1. EuAlPb2O7 [C2]: ML-r²SCAN E(VB) − E(VB−1) in the spin channel of the valence-band maximum 0.063 eV
2. CoWF6 [R-3]: ML-r2SCAN+U E(VB) − E(VB−1) in the spin channel of the valence-band maximum 0.013 eV
3. LuMn2O5 [Pbam]: ML-r2SCAN+U E(VB) − E(VB−1) in the spin channel of the valence-band maximum 0.000 eV
4. LaIrCl6 [C2]: ML-r2SCAN+rVV10 E(VB) − E(VB−1) in the spin channel of the valence-band maximum 0.091 eV
5. NaCa3BeOsO7 [P63mc]: ML-r²SCAN E(VB) − E(VB−1) in the spin channel of the valence-band maximum 0.002 eV
6. DyCoO3 [P4mm]: ML-r2SCAN+U E(VB) − E(VB−1) in the spin channel of the valence-band maximum 0.013 eV
7. In2FeF5 [P-1]: ML-r2SCAN+U E(VB) − E(VB−1) in the spin channel of the valence-band maximum 0.409 eV
8. CaRuInO5 [C2/c]: ML-r²SCAN E(VB) − E(VB−1) in the spin channel of the valence-band maximum 0.028 eV
9. Y2NpCl4F2 [C2/m]: ML-r2SCAN+rVV10 E(VB) − E(VB−1) in the spin channel of the valence-band maximum 0.179 eV
10. NaPbCr2F9 [Pnma]: ML-r2SCAN+U E(VB) − E(VB−1) in the spin channel of the valence-band maximum 0.000 eV
11. Li2VGeO5 [P4/nmm]: ML-r2SCAN+U E(VB) − E(VB−1) in the spin channel of the valence-band maximum 0.003 eV
12. PrNiPoO6 [P312]: ML-r2SCAN+U E(VB) − E(VB−1) in the spin channel of the valence-band maximum 0.597 eV
13. RbInRu2Br12 [P6222]: ML-r2SCAN+rVV10 E(VB) − E(VB−1) in the spin channel of the valence-band maximum 0.005 eV
14. C12H16Br2N4Ni [P21/c]: ML-r2SCAN+rVV10 E(VB) − E(VB−1) in the spin channel of the valence-band maximum 0.004 eV
15. LaNpO5 [C2/c]: ML-r²SCAN E(VB) − E(VB−1) in the spin channel of the valence-band maximum 0.125 eV
16. CaEu(CN2)Cl2 [Cm]: ML-r²SCAN E(VB) − E(VB−1) in the spin channel of the valence-band maximum 0.002 eV